Neural-network predictions for known or invented materials (not first-principles results):

* Ga<sub>0.5</sub>In<sub>0.5</sub>P/In<sub>0.4375</sub>Al<sub>0.5625</sub>As<sub>0.875</sub>Sb<sub>0.125</sub> interface on a (001) InP substrate: ML-HSE06 + SOC estimated bandgap of In<sub>0.4375</sub>Al<sub>0.5625</sub>As<sub>0.875</sub>Sb<sub>0.125</sub> 1.32 eV
* Ga<sub>0.4375</sub>Al<sub>0.5625</sub>P/Al<sub>0.8125</sub>Ga<sub>0.1875</sub>As<sub>0.625</sub>P<sub>0.375</sub> interface on a (001) GaAs substrate: ML-HSE06 + SOC estimated bandgap of Al<sub>0.8125</sub>Ga<sub>0.1875</sub>As<sub>0.625</sub>P<sub>0.375</sub> 1.91 eV